Rough figures, taken from calculations and perturbed at random

{"formula": "corundum (Al2O3)", "case": "nearest-neighbour configuration of a single Ti atom replacing Al and C occupying one O site", "xc": "approximate HSE06", "remark": "C_O–Ti_Al(+5) may not be converged; C_O–Ti_Al(+4) may not be converged", "transition level above valence band (+5/+4) [eV]": 1.28}
{"formula": "β-Ga2O3", "case": "vacancy of Ga next to a vacancy of O", "xc": "approximate HSE06", "remark": "a lower state of v_Ga–v_O(+2) may be missing; v_Ga–v_O can rearrange into a lower defect", "ε(+2/0) referenced to the valence band edge [eV]": 1.38}
{"formula": "4H-SiC", "case": "missing Si atom", "xc": "approximate HSE06", "remark": "v_Si can rearrange into a lower defect", "thermodynamic charge transition level (-1/-2) from the valence band [eV]": 2.33}
{"formula": "α-quartz SiO2", "case": "1NN complex of the B-on-Si substitution with the Zr_Si substitutional defect", "xc": "approximate HSE06", "energy lowering upon pairing, B_Si(0) + Zr_Si(0) → B_Si–Zr_Si(0) [eV]": 0.69}
{"formula": "monoclinic HfO2", "case": "nearest-neighbor pair of yttrium in place of one hafnium atom and a Si_Hf substitution", "xc": "approximate HSE06", "remark": "the host may rearrange around Si_Hf–Y_Hf(+1)", "ε(+1/0) − E_V [eV]": 0.5}
{"formula": "wurtzite GaN", "case": "interstitial Li atom immediately neighbouring one Fe atom in place of a host Ga atom", "xc": "approximate HSE06", "pair binding energy at total charge 0 [eV]": 0.56}
{"formula": "wurtzite AlN", "sg": "P63mc", "case": "S on the N sublattice adjacent to an interstitial N atom", "xc": "approximate HSE06", "ε(+1/0) above the valence band maximum [eV]": 1.41}
{"formula": "wurtzite ZnO", "sg": "P63mc", "case": "complex of a Li_Zn substitution and lithium at a zinc site", "xc": "approximate HSE06", "thermodynamic charge transition level (0/-1) from the valence band [eV]": 0.1}
{"formula": "HfZrO4", "sg": "Pc", "case": "1NN complex of the W_Hf substitutional defect with Si occupying one Hf site, an ordered alloy", "xc": "approximate HSE06", "transition level above valence band (+1/0) [eV]": 3.69}
{"formula": "zinc-blende GaAs", "case": "interstitial H atom with substitutional As on the Ga site as its nearest neighbour", "xc": "approximate HSE06", "binding energy for E_F pinned at the valence band's top [eV]": 0.19}
{"formula": "monoclinic ZrO2", "sg": "P21/c", "case": "C on O's site next to Si on Zr's site", "xc": "approximate HSE06", "neutral-state association energy [eV]": 1.28}
{"formula": "crystalline InGaZnO4, with Ga and Zn ordered in rows", "case": "substitutional Si on the Ga site immediately neighbouring a single F interstitial", "xc": "approximate HSE06", "remark": "Si_Ga–F_i(+2) can rearrange into a lower defect; Si_Ga–F_i can rearrange into a lower defect; the host may rearrange around Si_Ga–F_i(+2); F_i(+1) can rearrange into a lower defect; F_i can rearrange into a lower defect", "stabilization energy of the pair in Si_Ga(+1) + F_i(+1) → Si_Ga–F_i(+2) [eV]": -0.44}